Machine-learning estimates, not calculations

According to ML-predicted HSE06, Sn substituting for Zr and a vacancy left by a missing Zr atom on neighbouring sites in baddeleyite (ZrO2) (remark: shallow levels aren't counted) has a thermodynamic charge transition level (0/-1) from the valence band of 1.88 eV.

According to estimated HSE06, a chlorine interstitial defect paired with a vanadium interstitial defect in diamond cubic Si (remark: shallow levels aren't counted) has a (+1/0) CTL above the VBM of 0.73 eV.

At the surrogate HSE06 level, an interstitial Li atom and a single Se atom replacing O side by side in monoclinic HfO2 (remark: shallow levels aren't counted) shows a ε(+3/+1) referenced to the valence band edge of 1.67 eV.

According to surrogate HSE06, a nearest-neighbor pair of a N interstitial and Mg substituting for C in 3C-SiC (F-43m) (remark: shallow levels aren't counted) has a +2/+1 thermodynamic level (from VBM) of 0.57 eV.

At the estimated HSE06 level, a nearest-neighbor pair of a vacancy on the nitrogen site and a nitrogen vacancy in wurtzite AlN (remark: shallow levels aren't counted) shows a 0/-1 level, VBM-referenced of 4.56 eV.

At the surrogate HSE06 level, a complex of the C interstitial and a single N atom replacing O at nearest-neighbour separation in alpha-Al2O3 (R-3c) (remark: shallow levels aren't counted) shows a transition level above valence band (+1/0) of 3.73 eV.

At the surrogate HSE06 level, the Fe_Si substitutional defect with Zr occupying one Si site as its nearest neighbour in low quartz (SiO2) (remark: shallow levels aren't counted) shows a E(0/-1) − E_VBM of 2.53 eV.

According to ML-estimated HSE06, a complex of Ca replacing an In atom and Re substituting for Ga in crystalline InGaZnO4, with Ga and Zn ordered in rows (remark: shallow levels aren't counted) has a +1/0 ionization level above the VBM of 2.58 eV.